Values estimated by a neural network for known or invented materials (not simulated directly):

Pb$_2$CdUO$_6$ (#14) was studied in ML-HSE06, where its estimated band-gap energy equals 3.12 eV.
Within ML-r²SCAN, BT2 (BaTi$_2$O$_5$) (#5) is found to have a bulk modulus B$_0$ of 131 GPa.
Si$_6$O$_{11}$ (#1) was studied in ML-HSE06, on the structure from r2SCAN+U, where its high-frequency relative permittivity equals 2.37.
Within ML-r2SCAN+rVV10, Er15Lu5Ga4Te16 (Amm2) is found to have a bulk modulus B$_0$ of 69 GPa.
The (111) face of Sc$_3$In$_2$ (#65) was studied in ML-r²SCAN, where its vacuum work function equals 3.75 eV.
CsScGeSe$_4$ (#82) was studied in ML-r2SCAN+rVV10, where its shear modulus equals 7.3 GPa.
Within ML-HSE06 + spin-orbit coupling, the Al$_{0.3125}$In$_{0.6875}$P–Ge$_{0.40625}$Si$_{0.59375}$ heterointerface, coherently strained to (001)-oriented GaAs (remark: this method failed a lab check) is found to have a ΔE$_c$ (Si$_{0.59375}$Ge$_{0.40625}$ relative to In$_{0.6875}$Al$_{0.3125}$P) of -0.52 eV.
monolayer WSSe (S side down) on RhTe2 was studied in ML-r2SCAN+rVV10, where its W$_{ad}$ (unrelaxed) equals 0.31 J/m2.
Within ML-r²SCAN, the interface between V$_2$C and AlP(110) is found to have an interfacial energy γ of 1.62 J/m2.
ordered K$_{0.25}$Li$_{0.75}$W$_2$O$_6$ (#99) was studied in ML-r²SCAN, where its estimated band-gap energy equals 0.00 eV.
Within ML-r2SCAN+rVV10, C$_{10}$H$_{10}$BeI (#63) is found to have an effective mass of electrons of 2.8 mₑ.
the Na$_{0.5}$K$_{0.5}$TaO$_3$–SrGe$_{0.75}$Hf$_{0.25}$O$_3$ heterointerface, coherently strained to (001)-oriented GdScO$_3$ was studied in an ML model of a dielectric-dependent hybrid + spin-orbit coupling (remark: this method failed a lab check), where its ΔE$_v$ (K$_{0.5}$Na$_{0.5}$TaO$_3$ relative to SrHf$_{0.25}$Ge$_{0.75}$O$_3$) equals -0.23 eV.